Surrogate-model predictions

ML-r2SCAN with HSE06's shift run on amorphous As30Sn6Te64 (remark: a learned potential made the glass; this method failed a lab check) finished: estimated band gap energy by the Tauc method = 0.53 eV
ML-r2SCAN with HSE06 band edges run on LaO₄Y [P2₁/m], Pm substituting for O, in the growth that favours it most (remark: further charges may be stable) finished: formation energy with the Fermi level at midgap = 4.86 eV
ML-r2SCAN+rVV10 run on ordered Hf₀.₅Zr₁.₅C [R3̄m], (101̄7)-oriented surface finished: E_surf = 2.20 J/m2
an ML model of a learned potential run on amorphous Si50Al34La16 oxide finished: volumetric mass density = 3.13 g/cc
ML-DFT (r2SCAN) run on Co₂Fe₆LiN₁₂Na₃Sr₈ [R3m] (remark: without LO-TO splitting) finished: ω_max(Γ) = 802 cm-1
ML-DFT (r2SCAN) run on Sc5SbS5 [C2/m] finished: electrical resistivity at 300 K = 34.4 uOhm cm
ML-hybrid DFT (HSE06) run on CsScO(PO4) [P-1] finished: estimated bandgap = 4.33 eV
ML-DFT (r2SCAN) run on AuCr6P4 [P-6m2], (11-20) surface finished: E_surf = 1.42 J/m2
ML-hybrid DFT (HSE06) run on Ba₂H₄Pd [I4/mmm], (103)-oriented surface, from the bulk band edges finished: ionization potential = 4.06 eV
ML-HSE06 + SOC run on ZnO/Al0.9375Ga0.0625N on GaN(0001) (remark: this method failed a lab check) finished: hole barrier from ZnO into Al₀.₉₃₇₅Ga₀.₀₆₂₅N = 0.59 eV
ML-DFT (r2SCAN) run on In₃N₄Y [Cmc2₁] finished: lattice contribution to the thermal conductivity at 300 K (directional average, single isotope per element, r2SCAN + BTE) = 39 W m⁻¹ K⁻¹
ML-DFT (r2SCAN) run on CaMn4V3B11 [Pnma] finished: G-modulus = 184 GPa
ML-DFT (r2SCAN) run on Hf3Ca2B4 [P-3m1], (11-20) surface finished: E_vac − E_F = 3.14 eV
ML-r2SCAN+rVV10 run on bilayer of Ta₂Se₃ (remark: this method failed a lab check) finished: work of separation W_sep = 0.356 J/m2
ML-DFT (PBEsol) run on As₁₂Au₄Sc₃V [P4/mmm] finished: electrical resistivity at 300 K = 49 uOhm cm
ML-r2SCAN with HSE06 band edges run on SrGe on H-terminated diamond(110) (remark: this method failed a lab check) finished: Φ_Bn = 3.39 eV